Estimated by a model fitted to DFT

We ran ML-estimated DFT-HSE06 on an Y–S defect pair (YHf–SO) in monoclinic hafnium(IV) oxide and found that its binding energy Eb (energy released on pairing) for (S_O-Y_Hf)′ from S_O^{×} + Y_Hf′ is 0.21 eV. When a Cr–Zr defect pair (Cr_i–Zr_Si) in α-quartz silicon(IV) oxide is calculated with surrogate DFT-HSE06 (remark: shallow levels aren't counted), the charge-state transition level (0/-1) referenced to the VBM is 6.92 eV. When a Ni–Ru defect pair (Ni_i–Ru_C) in 4H-carborundum (P63mc) is calculated with estimated DFT-HSE06 (remark: shallow levels aren't counted), the charge-state transition level (+1/0) under the CBM is 1.13 eV. We ran estimated DFT-HSE06 on a Co–Br defect pair (Co_i–Br_Si) in elemental silicon-I (remark: shallow levels aren't counted) and found that its charge-state transition level (+2/+1) under the CBM is 0.7 eV. We ran surrogate DFT-HSE06 on a Cu–C defect pair (Cu_i–C_O) in alpha-aluminum(III) oxide (R-3c) (remark: shallow levels aren't counted) and found that its charge-state transition level (+5/+4) under the CBM is 6.88 eV. When a N–Co defect pair (N_i–Co_i) in monoclinic zirconium(IV) oxide is calculated with surrogate DFT-HSE06, the binding energy Eb (energy released on pairing) for neutral defects is 2.31 eV. When Al on Hf's site next to Ba on Hf's site in HfZrO4 (Pc) (an ordered alloy) is calculated with ML-predicted DFT-HSE06 (remark: shallow levels aren't counted), the charge-state transition level (-1/-3) referenced to the VBM is 2.1 eV. When an Y–Be defect pair (YGa–BeGa) in hexagonal gallium mononitride is calculated with estimated DFT-HSE06, the binding energy Eb (energy released on pairing) for (Be_Ga-Y_Ga)′ from Be_Ga′ + Y_Ga^{×} is 0.2 eV. When a N–Li defect pair (N_i–Li_i) in monoclinic gallium sesquioxide is calculated with ML-predicted DFT-HSE06, the binding energy Eb (energy released on pairing) for (Li_i-N_i)^{•} from Li_i^{•} + N_i^{×} is 0.26 eV.